ML estimates for possibly hypothetical materials (not calculations).

crystal & symmetry & case & method & remark & ionization potential (IP) [eV] \\
\hline
Ba3SrTi3GeO12 & #2 & (010) surface plane, from the bulk band edges & ML-HSE06 & - & 6.01 \\
SrNdAlGeO6 & #15 & (010) surface plane, from the bulk band edges & ML-HSE06 & 4f levels left out & 7.55 \\
Sc2Se5 & #12 & (60-1) surface plane, from the bulk band edges & ML-HSE06 & - & 5.67 \\
Ac2SnS5 & #55 & (100) surface plane, from the bulk band edges & ML-HSE06 & - & 6.04 \\
Ba2Ta2O7 & #36 & (010) surface plane, from the bulk band edges & ML-HSE06 & - & 7.71 \\
FrNaPbF6 & #149 & (2-1-12) surface plane, from the bulk band edges & ML-HSE06 & - & 10.06 \\
Cu2ScCrO4 & #164 & (11-20) surface plane, from the bulk band edges & ML-HSE06 & - & 5.06 \\
Sr5Nb2O10 & #36 & (010) surface plane, from the bulk band edges & ML-HSE06 & - & 5.15 \\
LiSi2N3 & #36 & (100) surface plane, from the bulk band edges & ML-r²SCAN & - & 6.45 \\
ordered Mg0.5Zn0.5Se & #62 & (100) surface plane, from the bulk band edges & ML-HSE06 & - & 6.61 \\
Ge2As2S7 & P21/c & (111) surface, from the bulk band edges & ML-HSE06 & - & 6.63 \\
AgMnF4 & #14 & (001) surface plane, from the bulk band edges & ML-HSE06 & - & 7.65 \\
Hf2ScIn4SeN7 & P-31m & (2-1-12) surface, from the bulk band edges & ML-r²SCAN & - & 4.72 \\
BaZr(FeO3)2 & #167 & (0001) surface plane, from the bulk band edges & ML-HSE06 & - & 4.25 \\
Bi2TeO5 & Cmc21 & (110) surface, from the bulk band edges & ML-HSE06 & - & 5.96 \\
VSb3(PO4)4 & #6 & (21-3) surface plane, from the bulk band edges & ML-HSE06 & - & 7.65 \\